monoclinic Bi<sub>4</sub>B<sub>6</sub>O<sub>15</sub> in C2/c by ML-HSE06 hybrid DFT → estimated bandgap energy 4.60 eV
triclinic C<sub>18</sub>H<sub>17</sub>NO<sub>3</sub>S in P-1 by ML-HSE06 hybrid DFT → estimated bandgap energy 3.88 eV
rhombohedral Si<sub>12</sub>TeS<sub>23</sub> in R3 by ML-HSE06+D3 → estimated bandgap energy 3.10 eV
monoclinic BaBOF<sub>3</sub> in P2<sub>1</sub>/c by ML-HSE06 hybrid DFT → estimated bandgap energy 9.31 eV